# Values estimated by a neural network for real and hypothetical materials (not first-principles results)

With ML-r2SCAN, we obtain for VB on a ZnSe(110) substrate an interfacial energy of 2.2 J m-2.
With ML-r2SCAN, we obtain for amorphous Te57Ge23W20 oxide (remark: a learned potential made the glass) a static relative permittivity of 17.
Calculations on tetragonal MnF2(100) with a tetragonal Ga2AsP(112) [zincblende (110)] overlayer with ML-r²SCAN+rVV10 with HSE06 band edges yield a valence band discontinuity ΔE_v (positive if higher in Ga2AsP) of 2.0 eV.
With ML-r2SCAN, we obtain for PrFe2Mg2 in I4/mmm (remark: 4f levels left out) a predicted energy band gap of 0.0 eV.
Calculations on the Co host with La solute at T = 550 K with ML-r2SCAN yield a ΔG_seg at grain boundaries of -2.0 eV.
With an ML model of a dielectric-dependent hybrid + spin-orbit coupling, we obtain for the interface of Ba0.5Ca0.5Zr0.25Sn0.75O3 with KNbxSb1−xO3 (x = 0.75) grown on SrTiO3(001) (remark: this method failed a lab check) a valence band discontinuity ΔE_v (positive if higher in Ba0.5Ca0.5Zr0.25Sn0.75O3) of -0.2 eV.
Calculations on the interchange of one Mg atom and one La atom in Ca14LaMg in P4/mmm (charge: 0) with ML-r2SCAN yield a ΔE for site exchange of a nearby atom pair of 0.1 eV.
With an ML model of a dielectric-dependent hybrid + spin-orbit coupling, we obtain for the interface of SrZrxHf1−xO3 (x = 0.25) with KTaO3 grown on SrTiO3(001) (remark: this method failed a lab check) a valence band discontinuity ΔE_v (positive if higher in SrZr0.25Hf0.75O3) of -0.1 eV.